These calculated values have been blurred a little, so none is exact

Within approximate hybrid DFT (HSE06), the N-F pair (N(O)–F(O)) in monoclinic hafnium dioxide in P2₁/c (remark: F_O–N_O(+6) may not be converged; the host may rearrange around N_O(+6); N_O(+6) may not be converged) is found to have a binding energy of the complex (Fermi level at the host's own trapped hole's level, energy released on pairing) of -1.19 eV.